Estimated by a model fitted to DFT

Hf0.5Zr0.5O2 in hafnia's polar orthorhombic form, with Hf and Zr in alternate (001) planes, B_Hf-Mg_Hf pair by estimated HSE06 → energy lowering upon pairing, B_Hf(-3) + Mg_Hf(-2) → B_Hf–Mg_Hf(-5) -0.46 eV
polar orthorhombic HfO2, complex of the Se_O substitutional defect and interstitial Na at nearest-neighbour separation by ML-HSE06 → stabilization energy of the pair in Se_O(0) + Na_i(-1) → Se_O–Na_i(-1) 0.59 eV
zircon-type HfSiO4, one Ba atom in place of a host Si atom next to Sn on the Hf sublattice by ML-predicted HSE06 → binding energy (positive if they attract) (Ba_Si(-2) + Sn_Hf(-1) → Ba_Si–Sn_Hf(-3)) -0.19 eV
3C-SiC [F-43m], Al on Si's site next to Al on Si's site by surrogate HSE06 → binding energy for all-neutral constituents 0.17 eV
bulk 2H-WSe2, single Be interstitial in the first coordination shell of Mo occupying one W site by surrogate HSE06 → binding energy (positive if they attract) (between neutral defects) -0.05 eV
alpha-Al2O3 [R-3c], substitutional Be on the Al site adjacent to substitutional Mo on the Al site by estimated HSE06 → neutral-state association energy 3.95 eV
zinc-blende GaAs [F-43m], indium on the gallium site next to a sodium atom occupying a gallium site by ML-predicted HSE06 → binding energy (positive if they attract) (between neutral defects) 0.06 eV
germanium, As on the Ge sublattice adjacent to interstitial K by ML-HSE06 → binding energy (positive if they attract) (between neutral defects) 0.11 eV
β-Ga2O3 [C2/m], complex of C replacing a Ga atom and a N_O substitution by ML-estimated HSE06 → binding energy (positive if they attract) (C_Ga(+1) + N_O(0) → C_Ga–N_O(+1)) 0.77 eV
zinc-blende CdTe, first-neighbour pair formed by Si at a site normally held by Cd and the C interstitial by ML-predicted HSE06 → neutral-state association energy 1.08 eV
wurtzite GaN [P63mc], P on N's site next to Ti on Ga's site by estimated HSE06 → binding energy (positive if they attract) (Fermi level at mid-gap) 0.08 eV
rock-salt MgO, Cu on Mg's site next to interstitial F by ML-estimated HSE06 → binding energy in the neutral charge state 0.91 eV
diamond cubic Si, N at a site normally held by Si immediately neighbouring an interstitial Fe atom by estimated HSE06 → association energy for N_Si(-1) + Fe_i(0) → N_Si–Fe_i(-1) 1.14 eV
rutile SnO2 [P42/mnm], nearest-neighbor pair of interstitial Li and Ag replacing a Sn atom by surrogate HSE06 → fixed-charge binding energy (q = 0) 0.94 eV
quartz-type GeO2, I on O's site next to N on O's site by surrogate HSE06 → pair binding energy (I_O(+1) + N_O(-1) → I_O–N_O(0)) 1.36 eV
monoclinic ZrO2, nearest-neighbor pair of a Sr_Zr substitution and substitutional Ga on the O sublattice by ML-HSE06 → binding energy (positive if they attract) (Ga_O(+5) + Sr_Zr(0) → Ga_O–Sr_Zr(+5)) 1.39 eV